largely disordered Mg3Mo/a-ZrO2
functional: ML-DFT-r2SCAN
remark: a learned potential made the glass; this method failed a lab check
effective metal work function: 3.5 eV

Mo3Ca/a-SiO2
functional: ML-DFT-r2SCAN
remark: a learned potential made the glass; this method failed a lab check
effective metal work function: 3.1 eV

LuRu/a-HfO2, interfacial oxygen 4.5 nm⁻²
functional: ML-DFT-r2SCAN
remark: a learned potential made the glass; this method failed a lab check
effective metal work function: 3.7 eV

V3Be/a-SiO2
functional: ML-DFT-r2SCAN
remark: a learned potential made the glass; this method failed a lab check
effective metal work function: 4.0 eV

La3Tc/a-ZrO2
functional: ML-DFT-r2SCAN
remark: a learned potential made the glass; this method failed a lab check
effective metal work function: 3.6 eV

CdTc/a-ZrO2
functional: ML-DFT-r2SCAN
remark: a learned potential made the glass; this method failed a lab check
effective metal work function: 3.9 eV

NbY/a-SiO2
functional: ML-DFT-r2SCAN
remark: a learned potential made the glass; this method failed a lab check
effective metal work function: 3.2 eV

largely disordered La3Mg on amorphous Al2O3 with 4.5 O/nm² between them
functional: ML-DFT-r2SCAN
remark: a learned potential made the glass; this method failed a lab check
effective metal work function: 3.1 eV

AuBa on amorphous HfO2 with 7 O/nm² between them
functional: ML-DFT-r2SCAN
remark: a learned potential made the glass; this method failed a lab check
effective metal work function: 3.9 eV

crystalline Hf3WN4 on amorphous Al2O3 with 2 O/nm² between them
functional: ML-DFT-r2SCAN
remark: a learned potential made the glass; this method failed a lab check
effective metal work function: 4.0 eV

Be/a-ZrO2, interfacial oxygen 4.5 nm⁻²
functional: ML-DFT-r2SCAN
remark: a learned potential made the glass; this method failed a lab check
effective metal work function: 3.6 eV

largely disordered TcZr/a-Al2O3
functional: ML-DFT-r2SCAN
remark: a learned potential made the glass; this method failed a lab check
effective metal work function: 3.7 eV